Surrogate-model predictions

According to ML-r2SCAN+rVV10, a film of Zr2Ni(211) on tin(110) has a work of separation of 2.72 J/m². At the ML-r2SCAN+rVV10 level, a film of nickel disilicide (111) on tantalum phosphide (103) shows a work of separation of 1.86 J/m². According to ML-r2SCAN+rVV10, a film of calcium magnesium nitride (0001) on bismuth oxide (010) has a work of separation of 0.61 J/m². At the ML-r2SCAN+rVV10 level, a film of PmPo(100) on iron platinum (001) shows a work of separation of 2.5 J/m². According to ML-r2SCAN+rVV10, a film of molybdenum monoboride (001) on Cr5B3(112) has a work of separation of 5.25 J/m². According to ML-r2SCAN+rVV10, a film of SrZnF4(101) on strontium molybdate (101) has a work of separation of 1.42 J/m². At the ML-r2SCAN+rVV10 level, a film of copper cadmium tin sulfide (103) on silver chloride (110) shows a work of separation of 0.8 J/m². According to ML-r2SCAN+rVV10, a film of aluminum(110) on potassium magnesium fluoride (100) (remark: this method failed a lab check: work of separation) has a work of separation of 0.41 J/m². According to ML-r2SCAN+rVV10, a film of SrNb4O6(001) on Cu2CdSiTe4(001) (remark: this method failed a lab check: work of separation) has a work of separation of 1.06 J/m². At the ML-r2SCAN+rVV10 level, a film of iridium(111) on magnesium(0001) shows a work of separation of 3.56 J/m². According to ML-r2SCAN+rVV10, iridium(001) on top of B-terminated hafnium diboride (0001) (aluminium diboride type) (remark: this method has passed no lab check, and failed one on pairs that react) has a work of separation of 5.4 J/m². At the ML-r2SCAN+rVV10 level, a film of YAg(111) on palladium diarsenide (111) shows a work of separation of 3.74 J/m².